Estimates, from a fitted model

For each compound: ML-estimated band-gap energy [eV]; ML-estimated incompressibility [GPa]
Ca5YbRhSe2O12 2.6 80
Ba1.764H2.529I0.03Cl0.97 (P-3m1, no. 164) 3.1 30
GdAg2.95K0.05S3 1.8 59
KSrP 1.3 31
BeInGaTe4 1.5 36
AlZn6Te5I5 2.7 25
Y3Cr2P3S12 (P2_1/c, no. 14) 1.5 46
Sr2.82Mg0.18BiN 0.9 51